Estimates for ideal, clean interfaces

orthorhombic yttrium monosilicide (010) on a hexagonal titanium diboride (10-12) substrate was studied in ML-r2SCAN+rVV10, where its work of separation W_sep equals 2.39 J/m².

P-4m2 InGaP2(112) [zincblende (110)] on Pna21 CdP2(100) was studied in ML-r2SCAN+rVV10, where its work of separation W_sep equals 1 J/m².

Within ML-r2SCAN+rVV10, cubic dirhodium phosphide (111) on an indium monoselenide (0001) [P6_3/mmc] substrate (remark: this method failed a lab check: work of separation) is found to have a work of separation W_sep of 1.08 J/m².

hexagonal lanthanum(0001) on an orthorhombic InGaN2(010) [wurtzite (10-10)] substrate was studied in ML-r2SCAN+rVV10 (remark: this method failed a lab check: work of separation), where its work of separation W_sep equals 3.05 J/m².

orthorhombic scandium(III) sulfide (001) on a rhombohedral neodymium aluminate (10-14) substrate was studied in ML-r2SCAN+rVV10, where its work of separation W_sep equals 1.07 J/m².

Within ML-r2SCAN+rVV10, tetragonal V3B2(201) on a tetragonal strontium disulfide (112) substrate (remark: this method failed a lab check: work of separation) is found to have a work of separation W_sep of 3 J/m².

Pb(111) on TeO2(101) (paratellurite structure) was studied in ML-r2SCAN+rVV10 (remark: this method failed a lab check: a work of adhesion's change between two substrates), where its work of separation W_sep equals 0.36 J/m².

Within ML-r2SCAN+rVV10, tetragonal tin(110) on an orthorhombic thallium iodide (001) substrate (remark: this method failed a lab check: work of separation) is found to have a work of separation W_sep of 0.43 J/m².

Within ML-r2SCAN+rVV10, rhombohedral SrNiF6(11-20) on a rhombohedral LiRhO2(10-14) substrate is found to have a work of separation W_sep of 1.81 J/m².

P-1 HfZrO4(001) [baddeleyite (001)] on P63mc CdSe(10-10) was studied in ML-r2SCAN+rVV10, where its work of separation W_sep equals 0.53 J/m².

Within ML-r2SCAN+rVV10, trigonal platinum diselenide (0001) on a tetragonal ditantalum boride (211) substrate is found to have a work of separation W_sep of 1.93 J/m².

Within ML-r2SCAN+rVV10, cubic SiC2N4(110) on a cubic lithium zinc phosphide (110) substrate is found to have a work of separation W_sep of 0.52 J/m².

I41/amd Sn(110) on C2/m Al2O3(100) was studied in ML-r2SCAN+rVV10 (remark: this method failed a lab check: work of separation), where its work of separation W_sep equals 0.32 J/m².

the iridium(001)–divanadium carbide (111) interface was studied in ML-r2SCAN+rVV10 (remark: this method has passed no lab check, and failed one on pairs that react), where its work of separation W_sep equals 5.18 J/m².

orthorhombic zirconium disilicide (021) on an orthorhombic bismuth trifluoride (101) substrate was studied in ML-r2SCAN+rVV10 (remark: this method failed a lab check: work of separation), where its work of separation W_sep equals 0.7 J/m².

Within ML-r2SCAN+rVV10, cubic strontium chloride (111) on a trigonal Mg4Ta2O9(0001) substrate is found to have a work of separation W_sep of 0.83 J/m².

orthorhombic molybdenum diphosphide (111) on a cubic tantalum(110) substrate was studied in ML-r2SCAN+rVV10, where its work of separation W_sep equals 4.46 J/m².

orthorhombic CsS(101) on a rhombohedral Sr3P2O8(01-12) substrate was studied in ML-r2SCAN+rVV10, where its work of separation W_sep equals 0.74 J/m².

Within ML-r2SCAN+rVV10, cubic titanium carbide (100) on a cubic calcium selenide (100) substrate (remark: this method failed a lab check: work of separation) is found to have a work of separation W_sep of 0.57 J/m².

Within ML-r2SCAN+rVV10, hexagonal vanadium diboride (10-12) on a rhombohedral nickel carbide (10-14) substrate is found to have a work of separation W_sep of 4.63 J/m².

Within ML-r2SCAN+rVV10, cubic scandium monosulfide (100) on a cubic platinum(110) substrate is found to have a work of separation W_sep of 3.27 J/m².

Within ML-r2SCAN+rVV10, tetragonal diplatinum silicide (100) on a trigonal platinum diselenide (0001) substrate is found to have a work of separation W_sep of 1 J/m².

cubic NiMnSb(111) on a hexagonal scandium diboride (11-20) substrate was studied in ML-r2SCAN+rVV10, where its work of separation W_sep equals 3.42 J/m².

Within ML-r2SCAN+rVV10, the titanium(0001)–β-silicon nitride-type silicon nitride (10−10) interface (remark: this method failed its lab check) is found to have a work of separation W_sep of 3.96 J/m².